Estimates from a network trained on simulations.

compound, theory, remark, n-type barrier height [eV]
cubic CoSi2(110)/NbInO4(110) (I4_1/amd) stack, ML-r2SCAN+rVV10 with HSE06 band edges, this method failed a lab check, 0.87
hexagonal TaB2(10-11)/tetragonal CdSnP2(101) stack, ML-r2SCAN+rVV10 with HSE06 band edges, this method failed a lab check, 0.47
Pnma Ir2Si(001) on F-43m CdS(110), ML-r2SCAN+rVV10 with HSE06 band edges, this method failed a lab check, 0.19
cubic Rh(100)/cubic AlSb(110) stack, ML-r2SCAN+rVV10 with HSE06 band edges, this method failed a lab check, 0.96
hexagonal Re(10-10)/tetragonal Ba3TiS5(001) stack, ML-r2SCAN+rVV10 with HSE06 band edges, this method failed a lab check, 0.53
C2/m Pt3Si(10-1) on Fm-3m NiO(100), ML-r2SCAN+rVV10 with HSE06 band edges, this method failed a lab check, 2.73
cubic Ta(100)/rhombohedral SnSb2Te4(0001) stack, ML-r2SCAN+rVV10 with HSE06 band edges, this method failed a lab check, 0.03
C2/m TaAs2(20-1) on P63/mmc InSe(0001), ML-r2SCAN+rVV10 with HSE06 band edges, this method failed a lab check, 0.29
"Im-3m Nb(110) on F-43m InAs(110), fit 3", ML-r2SCAN+rVV10 with HSE06 band edges, this method failed a lab check, -0.47
Fm-3m Co2FeAl(111) on P-4m2 HgCdTe2(001) [zincblende (100)], ML-r2SCAN+rVV10 with HSE06 band edges, this method failed a lab check, -0.31
"Fm-3m Pt(111) on R-3c LaAlO3(10-14), fit 2", ML-r2SCAN+rVV10 with HSE06 band edges, this method failed a lab check, 2.26
"rhombohedral Bi(0001)/orthorhombic Ta3N5(001) stack, coincidence cell 2", ML-r2SCAN+rVV10 with HSE06 band edges, this method failed a lab check, 0.96
hexagonal Cr2AlC(0001)/hexagonal SrCuAs(10-10) stack, ML-r2SCAN+rVV10 with HSE06 band edges, this method failed a lab check, 0.68
Cmcm LaRh(010) on Fm-3m HgF2(110), ML-r2SCAN+rVV10 with HSE06 band edges, this method failed a lab check, -0.26
cubic NiAl(110)/monoclinic AlWO4(20-1) stack, ML-r2SCAN+rVV10 with HSE06 band edges, this method failed a lab check, 0.35
P63/mcm Sc5Si3(10-10) on I41/a BaWO4(101), ML-r2SCAN+rVV10 with HSE06 band edges, this method failed a lab check, 0.52
hexagonal Ti(10-10)/cubic BAs(110) stack, ML-r2SCAN+rVV10 with HSE06 band edges, this method failed a lab check, 1.07
cubic Ag(110)/rhombohedral Ga3PO7(11-20) stack, ML-r2SCAN+rVV10 with HSE06 band edges, this method failed a lab check, 2.25
cubic LiGa(111)/orthorhombic MoO3(100) stack, ML-r2SCAN+rVV10 with HSE06 band edges, this method failed a lab check, 0.25
hexagonal Ti2AlC(0001)/monoclinic Ba2ZnO3(010) stack, ML-r2SCAN+rVV10 with HSE06 band edges, this method failed a lab check, 2.46
P4/mbm Nb3B2(110) on P3221 SiO2(10-10), ML-r2SCAN+rVV10 with HSE06 band edges, this method failed a lab check, 3.03
cubic ScPt(110)/cubic PbPo(111) stack, ML-r2SCAN+rVV10 with HSE06 band edges, this method failed a lab check, -0.46
cubic CoSi2(111)/rhombohedral MgTiO3(0001) stack, ML-r2SCAN+rVV10 with HSE06 band edges, this method failed a lab check, 1.69
"cubic MgPd(110)/cubic Li2Te(111) stack, coincidence cell 2", ML-r2SCAN+rVV10 with HSE06 band edges, this method failed a lab check, 1.15